amorphous Hf71Zr20Nb9 oxide by ML-DFT-r2SCAN (remark: a learned potential made the glass) → static relative permittivity 20.7
RbCl(100) [Fm3̄m]/Ca₂Si(001) [Pnma] junction, coincidence cell 2 by ML-r²SCAN+rVV10 with HSE06 band edges → valence band offset of RbCl with respect to Ca₂Si -5.66 eV